These calculated values have been blurred a little, so none is exact

approximate hybrid DFT (HSE06) gives the Sn_Hf–In_Hf complex in monoclinic HfO2 [#14] a pair binding energy for Fermi level at the conduction band minimum (isolated defects minus complex) of -0.27 eV.